Learned estimates of DFT results for materials that may not exist

- CaI₂(H₂O)₂ bilayer: ML-r²SCAN+rVV10 (remark: this method failed a lab check) ideal work of separation 0.33 J/m²
- tetragonal Cr₅Ir₄Pt in P4/mmm, No. 123: ML-r2SCAN incompressibility 221 GPa
- trigonal AgBaF₆In in P-31c, No. 163: ML-r2SCAN shear modulus μ 12 GPa
- HfMg6In3Cu3S14 in I-42m: ML-r2SCAN shear modulus μ 21 GPa
- monoclinic Al₂P₄Sr₃(4 0 -1) surface in C2/c, No. 15, from the bulk band edges: ML-HSE06 IP 4.0 eV
- Lu₃Ni in contact with amorphous HfO₂: ML-r2SCAN (remark: a learned potential made the glass) unrelaxed work of separation 4.0 J/m²
- NdSe(100) on top of monoclinic ZrO₂(11-1): ML-r²SCAN+rVV10 with HSE06 band edges (remark: this method failed a lab check; 4f levels left out) electron injection barrier 0.5 eV
- tetragonal GeMg₃N₄Sr(1 0 0) surface in P4₂/m, No. 84: ML-PBEsol IP 2.8 eV
- Sr2YCu2AlO7 in Ima2, Mg on Cu's site: ML-r²SCAN with HSE06 band edges (remark: further charges may be stable) (0/−) CTL above the VBM 1.8 eV
- LaYB2Ga2 in P-3m1, La and Y on each other's sites, charge: 0: ML-r2SCAN energy cost of swapping two nearby atoms 0.1 eV
- rhombohedral Bi₂GeTe₄ in R3m, No. 160, Bi self-interstitial (Biᵢ), in the growth that favours it most: ML-r²SCAN+rVV10 with HSE06 band edges (remark: further charges may be stable) formation energy (EF = Eg/2) 1.6 eV
- tetragonal MgNa₇PdSr in P4mm, No. 99: ML-r2SCAN formation energy from the elements -0.1 eV/atom
- monoclinic F₇HoSn in P2₁/c, No. 14: ML-r2SCAN hole effective mass mp* 22 m₀
- ZnTe(110) deposited on TiSi₂(001) (Cmcm), lattice match 2: ML-r²SCAN+rVV10 (remark: this method failed a lab check) work of separation W_sep 0.8 J/m²
- monoclinic Fe₂In₂S₅ in P2/c, No. 13: ML-r2SCAN average lattice thermal conductivity κL at 300 K without isotope scattering (Boltzmann transport equation, r2SCAN) 1.3 W m⁻¹ K⁻¹
- amorphous Sb80B20 oxynitride with 39% N: ML-r²SCAN+rVV10 (remark: a learned potential made the glass) energy of formation ΔEf -1.1 eV/atom
- Mg7Cr21Rh2S31 in P-1, temperature: 300: ML-r²SCAN+rVV10 average lattice thermal conductivity κL at 300 K without isotope scattering (Boltzmann transport equation, r2SCAN) 2.7 W m⁻¹ K⁻¹
- non-crystalline In₂O₃-SnO₂-Al₂O₃-HfO₂ (molar ratio 27.7:31.2:14.2:27): ML-r²SCAN with HSE06's shift (remark: a learned potential made the glass; this method failed a lab check) estimated optical band gap Eg from the Tauc plot 3.1 eV
- tetragonal LuS₂Tl(0 0 1) surface in I-4m2, No. 119, from the bulk band edges: ML-r2SCAN IP 4.2 eV
- Im-3m W(110) on Pmc21 AlGaN2(010) [wurtzite (10-10)]: ML-r²SCAN+rVV10 with HSE06 band edges (remark: this method failed a lab check) electron injection barrier 1.8 eV
- tetragonal Ga₁₂Ir₂MgNa in P-4m2, No. 115: ML-r2SCAN incompressibility 82 GPa
- PdSn on AlN(000-1): ML-r2SCAN specific interface energy γi 2.2 J/m²
- monoclinic BeLa₂O₄ in P2₁/c, No. 14: ML-HSEsol estimated band gap 5.7 eV
- trigonal C₂MgN₃Ti₄(11-20) surface in P3m1, No. 156: ML-LDA E_vac − EF 4.0 eV